Predictions of a model fitted to DFT for materials that may not exist:

* MnFe3Ge8 (P4/mmm): ML-r²SCAN shear sound velocity 3.05 km/s
* ZnTa4O8 (P63/mmc): ML-r²SCAN shear sound velocity 2.76 km/s
* Sc6AgPt5 (Cmmm): ML-r²SCAN shear sound velocity 2.01 km/s
* Y3Au2Al4 (C2/m): ML-r²SCAN shear sound velocity 2.84 km/s
* Co(IO4)2 (R-3): ML-r2SCAN+rVV10 shear sound velocity 2.26 km/s
* La4SbP2 (Cmcm): ML-r2SCAN+rVV10 shear sound velocity 2.29 km/s
* LiMnGa2O4(OH)6 (P31m): ML-r²SCAN shear sound velocity 3.00 km/s
* Hf3Pd2 (P4/mmm): ML-r²SCAN shear sound velocity 1.91 km/s
* GdAuBi (F-43m): ML-r2SCAN+rVV10 shear sound velocity 1.39 km/s
* LaCu3Al2Ta2O12 (Pn-3): ML-r²SCAN shear sound velocity 3.95 km/s
* Co3BiAl4 (P4/mmm): ML-r²SCAN shear sound velocity 2.72 km/s
* Ho15YO24 (C2): ML-r²SCAN shear sound velocity 2.88 km/s
* Y12NiGe3Rh9 (R-3m): ML-r²SCAN shear sound velocity 2.25 km/s
* VRh3Ge2 (Imma): ML-r²SCAN shear sound velocity 2.92 km/s
* InTaSe4 (P-3m1): ML-r2SCAN+rVV10 shear sound velocity 1.67 km/s
* Ba3Ca3Si2Ge4Pt2 (C2/m): ML-r²SCAN shear sound velocity 2.22 km/s
* FeGeSe2 (P2/c): ML-r2SCAN+U shear sound velocity 1.97 km/s
* CaGd2O4 (Fd-3m): ML-r²SCAN shear sound velocity 2.74 km/s
* C24H14In4 (P-1): ML-r2SCAN+rVV10 shear sound velocity 2.05 km/s
* CaCo4Sn5Pt (P2/m): ML-r²SCAN shear sound velocity 2.53 km/s
* RbLiNi8As6 (P21/m): ML-r²SCAN shear sound velocity 2.12 km/s
* CaMg7Bi16O32 (I-42d): ML-r2SCAN+rVV10 shear sound velocity 1.98 km/s
* lithium trititanate (Li2Ti3O7) (P21/m): ML-r²SCAN shear sound velocity 4.06 km/s
* Ba8Au3 (R-3): ML-r²SCAN shear sound velocity 1.064 km/s
* Y2Rh3CuFe4 (P-4m2): ML-r²SCAN shear sound velocity 2.09 km/s
* Y4C2TeSe (P-6m2): ML-r²SCAN shear sound velocity 3.37 km/s
* AgSn2Se3 (Immm): ML-r2SCAN+rVV10 shear sound velocity 1.92 km/s
* Sc4RhGa3 (P4/mmm): ML-r²SCAN shear sound velocity 2.65 km/s
* Hf2CuAs (P21/m): ML-r²SCAN shear sound velocity 2.72 km/s
* ScWB2 (Amm2): ML-r²SCAN shear sound velocity 4.46 km/s
* Zr4NbAl3Tc2Ru (Pm): ML-r²SCAN shear sound velocity 3.02 km/s
* indium trifluoride (InF3) (Fd-3m): ML-r²SCAN shear sound velocity 2.55 km/s